amorphous tin-germanium-tellurium-selenium (6 at.% Sn, 21 at.% Ge, 64 at.% Te and 9 at.% Se)
functional: ML-r²SCAN+D3
remark: a learned potential made the glass
estimated band gap excluding tail states: 0.95 eV